amorphous Al25.5Lu13.9B5.4O31.5N23.8
functional: ML-r2SCAN with HSE06's shift
remark: a learned potential made the glass; this method failed a lab check
predicted E_Tauc: 4.21 eV

amorphous Al15.2La11.9Ta7.4Sc2.6O63
functional: ML-r2SCAN with HSE06's shift
remark: a learned potential made the glass; this method failed a lab check
predicted E_Tauc: 5.32 eV

amorphous Ag13Ge26Zr8S53
functional: ML-r2SCAN with HSE06's shift
remark: a learned potential made the glass; this method failed a lab check
predicted E_Tauc: 1.46 eV

amorphous Sr20.3Ga12.8Bi11O55.9
functional: ML-r2SCAN with HSE06's shift
remark: a learned potential made the glass; this method failed a lab check
predicted E_Tauc: 3.47 eV

amorphous Ta71Si17Ge12 oxide
functional: ML-r2SCAN with HSE06's shift
remark: a learned potential made the glass; this method failed a lab check
predicted E_Tauc: 4.87 eV

amorphous Si24.8B8.8Mg1.8O64.6
functional: ML-r2SCAN with HSE06's shift
remark: a learned potential made the glass; this method failed a lab check
predicted E_Tauc: 7.76 eV

amorphous Ga24.3La15.9Hf4O30.7N25.1
functional: ML-r2SCAN with HSE06's shift
remark: a learned potential made the glass; this method failed a lab check
predicted E_Tauc: 3.14 eV

amorphous Hf28.3Si5O66.7
functional: ML-r2SCAN with HSE06's shift
remark: a learned potential made the glass; this method failed a lab check
predicted E_Tauc: 5.61 eV

amorphous Ta18.4Zr6.9Al5.9O68.8
functional: ML-r2SCAN with HSE06's shift
remark: a learned potential made the glass; this method failed a lab check
predicted E_Tauc: 4.80 eV

amorphous Si14.9B13.5Sn7.1O64.4
functional: ML-r2SCAN with HSE06's shift
remark: a learned potential made the glass; this method failed a lab check
predicted E_Tauc: 4.83 eV

amorphous AlGeTe (atomic ratio Al:Ge:Te = 7:62:31)
functional: ML-r2SCAN with HSE06's shift
remark: a learned potential made the glass; this method failed a lab check
predicted E_Tauc: 0.44 eV

amorphous Al23.1Si13.4Hf5.5O29N29
functional: ML-r2SCAN with HSE06's shift
remark: a learned potential made the glass; this method failed a lab check
predicted E_Tauc: 4.29 eV